## Dy3CrS6 (Pnnm)
ML-DFT-r2SCAN results
hole mass: 0.83 mₑ

## MgO4Rb6 (P-4)
ML-DFT-r2SCAN results
hole mass: 8.2 mₑ

## Cs3As3US8 (R-3m)
ML-r2SCAN+rVV10 results
hole mass: 12.6 mₑ

## Cu5TaO6 (C2/m)
ML-r2SCAN+U results
hole mass: 4.0 mₑ

## Cl4CuIK3 (Aea2)
ML-r2SCAN+rVV10 results
hole mass: 2.60 mₑ

## AuN12Rb (C2/c)
ML-DFT-r2SCAN results
hole mass: 8.0 mₑ

## GaHfO6V (P42nm)
ML-r2SCAN+U results
hole mass: 1.89 mₑ

## BaNaRhTe3 (Pnma)
ML-r2SCAN+rVV10 results
hole mass: 1.06 mₑ

## FeSTi (F-43m)
ML-DFT-r2SCAN results
hole mass: 1.62 mₑ

## Cl6H12N4PtSn (Cmce)
ML-r2SCAN+rVV10 results
hole mass: 3.7 mₑ

## Bi2CuO5 (Pbca)
ML-DFT-r2SCAN results
hole mass: 4.6 mₑ

## AgCdCl4Cs (P21/m)
ML-r2SCAN+rVV10 results
hole mass: 2.24 mₑ

## Br5CaCeI9Pb4 (R3)
ML-r2SCAN+rVV10 results
hole mass: 1.75 mₑ

## S8SiTh3 (I-42m)
ML-r2SCAN+rVV10 results
hole mass: 1.25 mₑ

## Mg2STe (I-42d)
ML-r2SCAN+rVV10 results
hole mass: 1.32 mₑ

## CaF6Mn2 (Pbcn)
ML-r2SCAN+U results
hole mass: 19.0 mₑ